Surrogate-model predictions

crystal & functional & remark & work per unit area to separate the interface into two free surfaces [J m⁻²] \\
\hline
MgAu(110) (Pm$\bar{3}$m)/Mg$_3$Sb$_2$(10$\bar{1}$1) (P$\bar{3}$m1) junction & estimated r2SCAN+rVV10 & this method failed a lab check: work of separation & 0.93 \\
Cu$_2$CdSnS$_4$(001) (I$\bar{4}$2m)/SnO(001) (P4/nmm) junction & estimated r2SCAN+rVV10 & - & 0.57 \\
NbN(10$\bar{1}$0) (P$\bar{6}$m2)/Rb$_2$PtS$_2$(011) (Immm) junction & estimated r2SCAN+rVV10 & this method failed a lab check: work of separation & 0.55 \\
ThGe(100) (Fm$\bar{3}$m)/TaB$_2$(10$\bar{1}$2) (P6/mmm) junction & estimated r2SCAN+rVV10 & - & 3.18 \\
TaMoN(001) (P4/nmm)/HfSiO$_4$(110) (I4$_1$/amd) junction & estimated r2SCAN+rVV10 & this method failed a lab check: work of separation & 1.23 \\
Hf$_3$Te$_2$(001) (I4/mmm)/Ti$_3$O(0001) (P$\bar{3}$1c) junction & estimated r2SCAN+rVV10 & - & 2.17 \\
Pt(111) (Fm$\bar{3}$m)/YH$_2$(110) (Fm$\bar{3}$m) junction & estimated r2SCAN+rVV10 & - & 3.09 \\
NbIr(110) (P4/mmm)/Ru$_5$Si$_3$(110) (Pbam) junction & estimated r2SCAN+rVV10 & - & 5.63 \\
Ni$_2$Si(001) (Pnma)/HfGe$_2$(021) (Cmcm) junction & estimated r2SCAN+rVV10 & - & 2.71 \\
AgGaS$_2$(101) (I$\bar{4}$2d)/Sb$_2$S$_3$(100) (Pnma) junction & estimated r2SCAN+rVV10 & - & 0.27 \\
NbSe$_2$(0001) (P6$_3$/mmc)/CuInSe$_2$(101) (I$\bar{4}$2d) junction & estimated r2SCAN+rVV10 & this method failed a lab check: work of separation & 0.33 \\
Pd$_3$Sn(100) (Pm$\bar{3}$m)/KH(100) (Fm$\bar{3}$m) junction & estimated r2SCAN+rVV10 & this method failed a lab check: work of separation & 1.45 \\
RbErS$_2$(0001) (R$\bar{3}$m)/Li$_2$S(111) (Fm$\bar{3}$m) junction & estimated r2SCAN+rVV10 & - & 0.25 \\
P4/mmm Sr2Nb5O9(001) on P-3m1 SrZn2As2(10-11) & estimated r2SCAN+rVV10 & this method failed a lab check: work of separation & 1.14 \\
P4/nmm AgLaOS(001) on P63/mmc CuScO2(11-20) & estimated r2SCAN+rVV10 & - & 1.21 \\
LaRh$_2$(100) (Fd$\bar{3}$m)/TiAl$_3$(001) (I4/mmm) junction & estimated r2SCAN+rVV10 & - & 4.18 \\